Properties predicted by machine learning for real and hypothetical materials (not first-principles results).

When a N substitutional on O in B₂CsO₆Ta [Pmn2₁] is calculated with ML-HSE06 hybrid DFT (remark: further charges may be stable), the ε(0/−1) − E_v is 2.4 eV.
We ran ML-r2SCAN with HSE06 band edges on a Sb substitutional on Te in AgAsO₆Te [P-31c] (remark: further charges may be stable) and found that its ε(0/−1) − E_v is 0.6 eV.
When a Cl substitutional on Se in Se₅Te [C2] is calculated with ML-HSE06 hybrid DFT (remark: further charges may be stable), the ε(0/−1) − E_v is 1.0 eV.
When a Mg substitutional on Fe in AlFe₃O₆ [P-1] is calculated with ML-r2SCAN with HSE06 band edges (remark: further charges may be stable), the ε(0/−1) − E_v is 0.9 eV.
When a Mg substitutional on Sc in ordered Sc₀.₁₂₅Ga₀.₈₇₅N [Cm] is calculated with ML-r2SCAN with HSE06 band edges (remark: further charges may be stable), the ε(0/−1) − E_v is 0.6 eV.
When a F substitutional on S in ordered Na₁.₅Li₀.₅CeS₃ [C2/m] is calculated with ML-HSE06 hybrid DFT (remark: further charges may be stable), the ε(0/−1) − E_v is 2.6 eV.
When a N substitutional on Te in ordered BeTe₀.₅Se₀.₅ [I-42d] is calculated with ML-r2SCAN with HSE06 band edges (remark: further charges may be stable), the ε(0/−1) − E_v is 0.1 eV.
We ran ML-r2SCAN with HSE06 band edges on a Li substitutional on Zn in CZTSe [I-4] (remark: further charges may be stable) and found that its ε(0/−1) − E_v is 0.0 eV.
When V on Sn's site in Mg2Sn2As3P [C2] is calculated with ML-HSE06 hybrid DFT (remark: further charges may be stable), the ε(0/−1) − E_v is 0.5 eV.
We ran ML-r2SCAN with HSE06 band edges on a P substitutional on Si in CdCu₂S₂Se₂Si [C2] (remark: further charges may be stable) and found that its ε(0/−1) − E_v is 1.6 eV.
When a Cu vacancy defect in CuOSY [P4/nmm] is calculated with ML-r2SCAN with HSE06 band edges (remark: further charges may be stable), the ε(0/−1) − E_v is 0.0 eV.
When a N substitutional on O in lanthanum oxyorthosilicate [C2/c] is calculated with ML-HSE06 hybrid DFT (remark: further charges may be stable), the ε(0/−1) − E_v is 2.2 eV.
When Ag vacancy in MgAg3Ir2AuS6 [P21/c] is calculated with ML-HSE06 hybrid DFT (remark: further charges may be stable), the ε(0/−1) − E_v is 0.0 eV.
When an Au vacancy defect in Au₂ClGaSe₄ [I-4] is calculated with ML-r2SCAN with HSE06 band edges (remark: further charges may be stable), the ε(0/−1) − E_v is 0.4 eV.
We ran ML-r2SCAN with HSE06 band edges on a Sn substitutional on Ge in AgAlGeS₄ [I-4] (remark: further charges may be stable) and found that its ε(0/−1) − E_v is 2.8 eV.
We ran ML-r2SCAN with HSE06 band edges on Li on Hg's site in HgZrO3 [Pbam] (remark: further charges may be stable) and found that its ε(0/−1) − E_v is 0.6 eV.
When a K substitutional on Cs in CrCsGeS₃Se [R-3] is calculated with ML-HSE06 hybrid DFT (remark: further charges may be stable), the ε(0/−1) − E_v is 2.4 eV.
When an O substitutional on Sb in Ag₃La₃Sb₄ [I-43d] is calculated with ML-r2SCAN with HSE06 band edges (remark: further charges may be stable), the ε(0/−1) − E_v is 0.5 eV.
When the Ge self-interstitial in As₂Ge₄Hf₆MgN₁₂ [I4₁/amd] is calculated with ML-r2SCAN with HSE06 band edges (remark: further charges may be stable), the ε(0/−1) − E_v is 1.2 eV.
When a N substitutional on O in minrecordite (C₂CaO₆Zn) is calculated with ML-r2SCAN with HSE06 band edges (remark: further charges may be stable), the ε(0/−1) − E_v is 2.9 eV.
We ran ML-r2SCAN with HSE06 band edges on a Cu-on-Al antisite defect in copper aluminum oxide [P6₃/mmc] (remark: further charges may be stable) and found that its ε(0/−1) − E_v is 1.2 eV.
We ran ML-DD-RSH-CAM on Au vacancy in AuGa2AsS2 [I-4m2] (remark: further charges may be stable) and found that its ε(0/−1) − E_v is 0.1 eV.
We ran ML-HSE06 hybrid DFT on an As substitutional on S in SSe₂Zn₃ [Cc] (remark: further charges may be stable) and found that its ε(0/−1) − E_v is 0.7 eV.
We ran ML-r2SCAN with HSE06 band edges on a C substitutional on P in CuMgP [Pnma] (remark: further charges may be stable) and found that its ε(0/−1) − E_v is 0.0 eV.